Estimates, from a fitted model

Columns: ML-estimated elastic constant C12 [GPa]; ML-estimated enthalpy of formation ΔH_f [eV/atom]; ML-estimated shear modulus [GPa]; ML-estimated Debye θ [K]; ML-estimated thermal conductivity [W/(cm K)]
K0.8Ag0.2Cl | 13.1 -1.93 9.2 209 0.0100
Cl4H4NY | 15.6 -1.39 9.7 249 0.0127
F2 | 3.57 -0.22 3.52 157 0.0233
NaCa0.01Co0.99O2 | 98 -1.61 98 628 0.109
Ti2Tb2S7 | 54 -1.86 41.0 333 0.0096
Al0.8Co6.32Sb0.44W0.44 | 146 -0.12 75 385 0.120
MgTl3Sb2F11 | 18.6 -2.43 13.3 185 0.0064